Estimates, from a fitted model

For each compound: ML-estimated band-gap energy [eV]; ML-estimated dielectric constant ε_∞; ML-estimated rigidity modulus [gigapascals]; ML-estimated formation enthalpy [eV/atom]; ML-estimated mean atomic volume [Å³]
SrLa2ZnO5 4.7, 4.22, 60, -3.2, 14.60
Ag₁₁V₄RbO₁₆ 2.1, 4.76, 13.9, -1.3, 14.79
Cs₀.₉₅Rb₀.₀₅H 4.2, 3.06, 6.5, -0.29, 32.4
Ga₀.₉₄In₀.₀₆N 3.0, 5.2, 109, -0.67, 11.73
Hf₃Tb₂S₉ 1.4, 7.7, 39.0, -2.0, 21.3
Fe₂CdS₃ 1.0, 7.4, 21.4, -0.60, 20.2
CsB₁₅ 1.2, 7.1, 152, -0.10, 9.14
Al₁₁Sr₃C₆N₅ 1.8, 6.1, 100, -0.8, 12.56